Surrogate-model predictions

We ran surrogate r²SCAN+rVV10 on Ti₆Ge₅(011) grown on Ag(110) and found that its work of separation is 2.39 J/m².
We ran surrogate r²SCAN+rVV10 on a CuAu(101) coating on fluorite-structured CeO₂(110) (remark: this method failed a lab check: a work of adhesion's change between two substrates) and found that its work of separation is 1 J/m².